These calculated values have been blurred a little, so none is exact.

Here the hole barrier from the first layer into the second for the interface of Ga0.75In0.25P with Ge on a (110) Ge substrate is given by approximate HSE06 + spin-orbit coupling as -0.78 eV.
Density functional theory with approximate r2SCAN meta-GGA puts the segregation energy at the deepest site for the W host with Ge solute at T = 400 K at about -1.54 eV.
In this work, the valence offset (film less substrate) for 4H SiC(11-20) grown on hexagonal AlN(11-20) at the approximate r2SCAN+rVV10 with HSE06 band edges level is about 1.94 eV.
For Be on Ga's site next to Si on Ga's site in zinc-blende GaAs (F-43m), we find the approximate HSE06 hybrid DFT binding energy (positive if they attract) (between neutral defects) to be about 1.79 eV.
